These calculated values have been blurred a little, so none is exact

compound	space group	system	functional	remark	result
o-HfO2	Pca21	Ti-on-Hf substitution immediately neighbouring substitutional Si on the Hf site	approximate HSE06	-	binding energy associated with Si_Hf(-2) + Ti_Hf(-1) → Si_Hf–Ti_Hf(-3) 0.01 eV
α-Al2O3	-	C_O-H_i pair	approximate HSE06	C_O–H_i(+5) may not be converged; the host may rearrange around C_O–H_i(+5); C_O(+4) may not be converged	charge-conserving binding energy for C_O(+4) + H_i(+1) → C_O–H_i(+5) -0.73 eV
diamond cubic Si	Fd-3m	C occupying one Si site paired with Cr at an interstitial site at nearest-neighbour distance	approximate HSE06	-	neutral complex dissociation energy -0.09 eV
bixbyite Sc2O3	-	-3 state of Y_Sc–V_Sc pair	approximate HSE06	-	migration barrier (along [1 1 -1]) 2.74 eV
Si2N2O	Cmc21	migration of interstitial Mg, orthorhombic, charge +2	approximate r2SCAN	-	long-range migration barrier (along [0 0 1]) 0.45 eV
alpha-quartz SiO2	P3221	substitutional S on the O site next to the F_O substitutional defect	approximate HSE06	-	pair binding energy (F_O(-1) + S_O(0) → F_O–S_O(-1)) 0.49 eV
rock-salt MgO	-	1NN complex of substitutional N on the O site with the Ga_Mg substitutional defect	approximate HSE06	-	+2/+1 thermodynamic level below the CBM 5.89 eV
4H-SiC	-	Al_Si-Mg_Si pair	approximate HSE06	-	binding energy of the -3 complex -1.34 eV